| formula | space group | theory | remark | result |
|---|---|---|---|---|
| monoclinic V-Rh-In compound VRh6In | C2/m | ML-DFT-r2SCAN | - | θD 421 K |
| triclinic Cu4OI2 | P-1 | ML-r²SCAN+rVV10 | - | electron DOS effective mass 0.5 m₀ |
| orthorhombic francium potassium cobalt fluoride Fr2KCoF6 | Immm | ML-DFT-HSE06 | - | optical refractive index 1.55 |
| cubic Ti-Zn-Pt compound Ti6ZnPt | Pm-3 | ML-DFT-r2SCAN | - | C44 48 GPa |
| rhombohedral rubidium lithium gallium fluoride Rb2LiGa3F12 (0001) | R-3m | ML-DFT-r2SCAN | - | occupied surface-state level above the bulk VBM 0.23 eV |
| orthorhombic Sb2VI2F4 | Ama2 | ML-r²SCAN+U+rVV10 shifted to the HSE06 gap | - | RI at 589 nm (along c) 2.4 |
| triclinic Dy2ZnS2O14Po2 | P-1 | ML-DFT-HSE06 | 4f levels left out | estimated E_gap with SO coupling 4.9 eV |
| MoBr5 | P1 | ML-r²SCAN and HSE06 | - | birefringence 0.40 |
| AuAgSb2 | P4/nmm | ML-r²SCAN+rVV10 | - | min. plasma freq. 5.6 eV |
| hexagonal In15Sn9Ge6Ir10Rh5 | P-62m | ML-DFT-r2SCAN | - | N(EF) 0.32 per eV per atom |
| orthorhombic calcium beryllium arsenide Ca2Be3As10 | Pnma | ML-DFT-r2SCAN | - | polaronic hole mass 0.5 m₀ |
| orthorhombic Sc-Pt-Sn compound Sc3Pt4Sn4 | Immm | ML-DFT-r2SCAN | - | imaginary part of the interband dielectric function at 0.5 eV 34 |